Estimates, from a fitted model

# ML-estimated band gap energy [eV]; ML-estimated heat conductivity [W/mK]
FeI1.84Br0.16: 4.23 1.1
AgBiSe$_{1.552}$S$_{0.048}$O$_{0.2}$Te$_{0.2}$: 0.52 0.28
Pr$_{2.25}$Ce$_{0.75}$Si$_{2}$S$_{8}$Cl: 2.54 1.0
HgCl0.2Br0.8F: 3.01 0.50
Sr$_{2.91}$Pb$_{0.09}$GeSb$_{2}$Se$_{8}$: 1.07 0.45
PrHo$_{2.3}$Gd$_{0.7}$S$_{6}$: 2.00 1.2
BaTi$_{0.81}$Fe$_{0.19}$O$_{3}$: 2.52 2.1
FeI$_{1.8}$F$_{0.2}$: 4.01 1.1